{"compound": "Rb3Bi2Br6F3", "space_group": "P-3m1", "method": "ML-r²SCAN shifted to the HSE06 gap with spin–orbit coupling", "estimated blueshift of the absorption onset from the bandgap [eV]": 0.088}
{"compound": "CuPaTiO6", "space_group": "Cm", "method": "ML-r²SCAN+U shifted to the HSE06 gap", "estimated blueshift of the absorption onset from the bandgap [eV]": 0.118}
{"compound": "Ba2MnH2S10O34", "space_group": "P-1", "method": "ML-r²SCAN shifted to the HSE06 gap", "estimated blueshift of the absorption onset from the bandgap [eV]": 1.656}
{"compound": "K2BeSi4O10", "space_group": "P2_1/c", "method": "ML-r²SCAN shifted to the HSE06 gap", "estimated blueshift of the absorption onset from the bandgap [eV]": 0.679}
{"compound": "Cs2BiScSe4", "space_group": "I-4", "method": "ML-r²SCAN shifted to the HSE06 gap with spin–orbit coupling", "estimated blueshift of the absorption onset from the bandgap [eV]": 0.076}
{"compound": "CsRbGeBr4", "space_group": "R-3m", "method": "ML-r²SCAN+rVV10 shifted to the HSE06 gap", "estimated blueshift of the absorption onset from the bandgap [eV]": 0.056}
{"compound": "CaSi2Se5", "space_group": "Pbam", "method": "ML-r²SCAN shifted to the HSE06 gap", "estimated blueshift of the absorption onset from the bandgap [eV]": 0.333}
{"compound": "NdCl3·6H2O", "space_group": "P2/c", "method": "ML-r²SCAN+rVV10 shifted to the HSE06 gap", "remark": "4f levels left out", "estimated blueshift of the absorption onset from the bandgap [eV]": 0.172}
{"compound": "K2PdBr4F2", "space_group": "C2/m", "method": "ML-r²SCAN+rVV10 shifted to the HSE06 gap", "estimated blueshift of the absorption onset from the bandgap [eV]": 0.616}
{"compound": "C26H18N8O6", "space_group": "P-1", "method": "ML-r²SCAN+rVV10 shifted to the HSE06 gap", "estimated blueshift of the absorption onset from the bandgap [eV]": 0.054}
{"compound": "HgPdBr6", "space_group": "R-3m", "method": "ML-r²SCAN+rVV10 shifted to the HSE06 gap", "estimated blueshift of the absorption onset from the bandgap [eV]": 0.305}
{"compound": "Zn(OH)Cl", "space_group": "C2/m", "method": "ML-r²SCAN+rVV10 shifted to the HSE06 gap", "estimated blueshift of the absorption onset from the bandgap [eV]": 0.319}
{"compound": "K2TiNp2S6", "space_group": "C2/m", "method": "ML-r²SCAN+rVV10 shifted to the HSE06 gap", "estimated blueshift of the absorption onset from the bandgap [eV]": 0.091}
{"compound": "RaNd2BeO5", "space_group": "R3m", "method": "ML-r²SCAN shifted to the HSE06 gap", "remark": "4f levels left out", "estimated blueshift of the absorption onset from the bandgap [eV]": 0.423}
{"compound": "C8Ca16N2O6", "space_group": "P2_1/c", "method": "ML-r²SCAN+rVV10 shifted to the HSE06 gap", "estimated blueshift of the absorption onset from the bandgap [eV]": 0.159}
{"compound": "ordered Na0.8Li0.2I", "space_group": "R-3m", "method": "ML-r²SCAN+rVV10 shifted to the HSE06 gap", "estimated blueshift of the absorption onset from the bandgap [eV]": 0.034}
{"compound": "K3SbBr6", "space_group": "P2_1/c", "method": "ML-r²SCAN+rVV10 shifted to the HSE06 gap", "estimated blueshift of the absorption onset from the bandgap [eV]": 0.065}
{"compound": "Rb2BeF4", "space_group": "Pnma", "method": "ML-r²SCAN shifted to the HSE06 gap", "estimated blueshift of the absorption onset from the bandgap [eV]": 0.267}
{"compound": "Lu3Sc3Br14O2", "space_group": "Pbcn", "method": "ML-r²SCAN+rVV10 shifted to the HSE06 gap", "estimated blueshift of the absorption onset from the bandgap [eV]": 0.120}
{"compound": "BaFe2CuO5", "space_group": "Pnma", "method": "ML-r²SCAN shifted to the HSE06 gap", "estimated blueshift of the absorption onset from the bandgap [eV]": 0.117}
{"compound": "AlSb", "method": "ML-r²SCAN shifted to the HSE06 gap", "estimated blueshift of the absorption onset from the bandgap [eV]": 0.797}
{"compound": "Ba2TeS4", "space_group": "P2_1/m", "method": "ML-r²SCAN+rVV10 shifted to the HSE06 gap", "estimated blueshift of the absorption onset from the bandgap [eV]": 0.157}
{"compound": "Mg2OsH6", "space_group": "Fm-3m", "method": "ML-r²SCAN shifted to the HSE06 gap", "estimated blueshift of the absorption onset from the bandgap [eV]": 0.560}
{"compound": "Na2MnSnCl6", "space_group": "R3", "method": "ML-r²SCAN+U+rVV10 shifted to the HSE06 gap", "estimated blueshift of the absorption onset from the bandgap [eV]": 0.088}
{"compound": "GaPSe2S2", "space_group": "P1", "method": "ML-r²SCAN+rVV10 shifted to the HSE06 gap", "estimated blueshift of the absorption onset from the bandgap [eV]": 0.612}
{"compound": "Cs2LiAlH6", "space_group": "P6_3/m", "method": "ML-r²SCAN shifted to the HSE06 gap", "estimated blueshift of the absorption onset from the bandgap [eV]": 0.729}
{"compound": "HgGe(AsO4)2", "space_group": "P2_1/c", "method": "ML-r²SCAN shifted to the HSE06 gap", "estimated blueshift of the absorption onset from the bandgap [eV]": 0.736}
{"compound": "Mg2SO", "space_group": "I-42d", "method": "ML-r²SCAN shifted to the HSE06 gap", "estimated blueshift of the absorption onset from the bandgap [eV]": 0.060}
{"compound": "C16H8F4I2N2O2", "space_group": "P-1", "method": "ML-r²SCAN+rVV10 shifted to the HSE06 gap", "estimated blueshift of the absorption onset from the bandgap [eV]": 0.079}
{"compound": "Ni4H7N3O5S", "space_group": "C2/m", "method": "ML-r²SCAN+rVV10 shifted to the HSE06 gap", "estimated blueshift of the absorption onset from the bandgap [eV]": 0.211}
{"compound": "RbCuInCl6", "space_group": "C2", "method": "ML-r²SCAN+rVV10 shifted to the HSE06 gap", "estimated blueshift of the absorption onset from the bandgap [eV]": 0.040}
{"compound": "AgNbF6", "space_group": "R-3", "method": "ML-r²SCAN shifted to the HSE06 gap", "estimated blueshift of the absorption onset from the bandgap [eV]": 0.024}